Estimated by a model fitted to DFT

monoclinic HfO$_{2}$ (space group P2$_{1}$/c, No. 14), (Ta$_{\mathrm{Hf}}$–Sc$_{\mathrm{Hf}}$) defect complex
functional: ML-estimated HSE06 hybrid DFT
remark: shallow levels aren't counted
(1-/2-) thermodynamic transition level above the valence band edge: 5.39 eV